Estimates, from a fitted model

Columns: ML-estimated thermal conductivity [W m⁻¹ K⁻¹]; ML-estimated Young's modulus [GPa]; ML-estimated volume per atom [Å^3]; ML-estimated highest optical phonon frequency [cm-1]
Li₂Mn₃TeI₂O₁₂ 1.16 76 13.18 810
Cd₀.₇Zn₀.₃Te 2.57 44 31.7 173
MgSi₀.₇₅Ti₀.₂₅N₂Yb₀.₀₂O₀.₀₃ (Pna2₁) 8.8 240 11.08 971
EuMnCO₇ 2.68 53 14.19 1515
Zn₀.₉₆Be₀.₀₄O 19.3 120 11.85 622
PbCl₃.₇₅F₀.₂₅ 0.50 16 29.8 470
KAg₅Te₃ 0.210 30 26.1 169
LiMnSe₆ 1.17 33 23.7 331
Nd₄SiO₈ 1.84 150 14.43 852
CuAl₂.₃B₀.₇ (Pm3̄m) 57 150 13.61 612
Zr₀.₉In₀.₁O₁.₉₂₆ (Fm3̄m) 3.49 210 11.54 742
Mg₄CdOs₂Se₉ 1.34 62 22.5 312
CaSiTe₃ 0.86 33 32.0 463
Cu₀.₄CdIn₂.₆Se₄ 1.41 45 27.0 220
Ho₀.₉₆Sm₀.₀₄Pd₂P₂ (I4/mmm) 21.9 150 16.12 444
Li₃Ga₆Ag₉As₂S₂₀ 0.53 48 21.2 447
MgH₁.₆F₀.₄ 7.4 100 9.87 1504
Ce₃AgSiO₇ 1.87 140 14.48 858
Ba3Ge2As4 1.38 59 30.5 270
RhSiTe3 (R-3) 2.11 51 26.3 491
Ca₇TaGe₄O₁₇F 1.76 100 13.50 892
AlAs₂ 6.0 100 21.1 365
BaGa₂GeTe₆ 0.64 36 33.2 260
Ni₁.₀₀₄Mg₀.₉₈₂Fe₀.₀₁₁Ca₀Mn₀.₀₀₃C₂O₆ 6.6 170 9.20 1492